{"formula": "Ti5Li3O8", "sg": "No. 166", "xc": "ML-r2SCAN meta-GGA", "bulk modulus B0 [GPa]": 163}
{"formula": "ScAu2Zn2", "sg": "I4/mmm", "xc": "ML-r2SCAN meta-GGA", "bulk modulus B0 [GPa]": 111}
{"formula": "GdNa2GeN3", "sg": "No. 12", "xc": "ML-r2SCAN meta-GGA", "bulk modulus B0 [GPa]": 84}
{"formula": "Cu2HfRb3Br6Cl", "sg": "No. 119", "xc": "ML-r2SCAN meta-GGA", "bulk modulus B0 [GPa]": 20.0}
{"formula": "SrSeS", "sg": "Cccm", "xc": "ML-r2SCAN meta-GGA", "bulk modulus B0 [GPa]": 43.3}
{"formula": "CdGa2Se4", "sg": "C2/m", "xc": "ML-r2SCAN meta-GGA", "bulk modulus B0 [GPa]": 27.9}
{"formula": "Cu2Y3S7", "sg": "P-42m", "xc": "ML-r2SCAN meta-GGA", "bulk modulus B0 [GPa]": 85}
{"formula": "C14H10N2O6V", "sg": "P-1", "xc": "ML-r2SCAN+rVV10", "bulk modulus B0 [GPa]": 20.2}
{"formula": "Ti3H2Au2Se", "sg": "No. 189", "xc": "ML-r2SCAN meta-GGA", "bulk modulus B0 [GPa]": 132}
{"formula": "HfTiCSe", "sg": "P63mc", "xc": "ML-r2SCAN meta-GGA", "bulk modulus B0 [GPa]": 168}
{"formula": "GaMnO5P", "sg": "No. 15", "xc": "ML-r2SCAN+U", "bulk modulus B0 [GPa]": 128}
{"formula": "C10H8Br2CdCl2O2", "sg": "No. 14", "xc": "ML-r2SCAN+rVV10", "bulk modulus B0 [GPa]": 13.8}